non-crystalline (SiO₂)₀.₅₉₃(BaO)₀.₃₄₉(Al₂O₃)₀.₀₅₈ / ML-r2SCAN+rVV10 (remark: a learned potential made the glass) / elastic modulus: 57 GPa
non-crystalline Co₆Ge₄₅Te₃₈Se₁₁ (at.%) / ML-r2SCAN+rVV10 (remark: a learned potential made the glass) / elastic modulus: 31 GPa
non-crystalline Ge₉Sb₄Se₈₇ (at.%) / ML-r2SCAN+rVV10 (remark: a learned potential made the glass) / elastic modulus: 13 GPa
amorphous As22Si78 / ML-r2SCAN+rVV10 (remark: a learned potential made the glass) / elastic modulus: 82 GPa
amorphous Ge6Te47S47 / ML-r2SCAN+rVV10 (remark: a learned potential made the glass) / elastic modulus: 17 GPa
a-Ta₄₀Ca₃₈Ni₂₂ (at.%) / ML-r2SCAN meta-GGA (remark: a learned potential made the glass; the modulus is about 15% above a fully relaxed glass's) / elastic modulus: 41 GPa
non-crystalline (MgO)₀.₅₅(SiO₂)₀.₄₅ / ML-r2SCAN+rVV10 (remark: a learned potential made the glass) / elastic modulus: 101 GPa
amorphous Hf50As50 / ML-r2SCAN+rVV10 (remark: a learned potential made the glass) / elastic modulus: 99 GPa